Surrogate-model predictions

Task: estimate the ML-estimated r2SCAN+rVV10 result for P63/mmc Mg(0001) on C2/m BiSe2(10-1) (remark: this method failed a lab check: work of separation).
Answer: work of separation W$_{sep}$ 1.38 J/m^2

Q: What does ML-estimated r2SCAN+rVV10 give for TlCl(110) covered by HfN(100) (remark: this method failed a lab check: work of separation)?
A: The work of separation W$_{sep}$ is 1.13 J/m^2.

Task: estimate the ML-estimated r2SCAN+rVV10 result for HfC(100) covered by TiSi$_2$(010) (Fddd).
Answer: work of separation W$_{sep}$ 2.21 J/m^2

Q: What does ML-estimated r2SCAN+rVV10 give for HgIn(10$\bar{1}$4) covered by Al(100)?
A: The work of separation W$_{sep}$ is 1.35 J/m^2.

Task: estimate the ML-estimated r2SCAN+rVV10 result for orthorhombic CaSnO$_3$(001) covered by LaTaO$_4$(100).
Answer: work of separation W$_{sep}$ 1.48 J/m^2

Q: What does ML-estimated r2SCAN+rVV10 give for SiSe$_2$(010) covered by LaOF(100)?
A: The work of separation W$_{sep}$ is 0.34 J/m^2.

Q: What does ML-estimated r2SCAN+rVV10 give for ScNiBi(110) covered by CsAu(110)?
A: The work of separation W$_{sep}$ is 1.22 J/m^2.

Q: What does ML-estimated r2SCAN+rVV10 give for I4/mmm Ba2ZnN2(101) on R-3m RbTmS2(0001)?
A: The work of separation W$_{sep}$ is 0.97 J/m^2.